compound & space group & functional & V/N [Å^3/atom] \\
\hline
H$_{23}$C$_{25}$N$_4$ClO$_4$ & No. 8 & ML-r²SCAN+rVV10 & 9.5 \\
KAu$_4$Ga$_2$ & No. 53 & ML-r²SCAN & 21 \\
α-zinc diphosphide & - & ML-r²SCAN & 20 \\
Dy2Tm3Fe5Si15 & C2 & ML-r²SCAN & 15 \\
Ta3Sb4 & I-43d & ML-r²SCAN+rVV10 & 22 \\
Bi$_2$Co$_2$O$_5$ & No. 119 & ML-r²SCAN+rVV10 & 15 \\
Rb$_5$I$_2$Cl$_3$ & No. 12 & ML-r²SCAN+rVV10 & 41 \\
Ag$_2$PdBr$_5$ & No. 63 & ML-r²SCAN+rVV10 & 27 \\
cubic Sr₂CdWO₆ & Fm3̄m, no. 225 & ML-r²SCAN & 14 \\
Y$_4$AlGa$_3$Ni$_8$ & No. 139 & ML-r²SCAN & 16 \\
As$_2$P$_4$O$_{15}$ & No. 2 & ML-r²SCAN+rVV10 & 12 \\
AlAg2Ir7Ru4 & R-3 & ML-r²SCAN & 14 \\
Na$_3$UNp$_2$S$_6$ & No. 12 & ML-r²SCAN & 24 \\
NbCo$_2$Pb$_4$WO$_{12}$ & No. 166 & ML-r²SCAN+rVV10 & 13 \\
LiCrSi2O6 & P21/c & ML-r²SCAN+U & 9.9 \\
ScZnIn$_2$ & No. 63 & ML-r²SCAN & 20 \\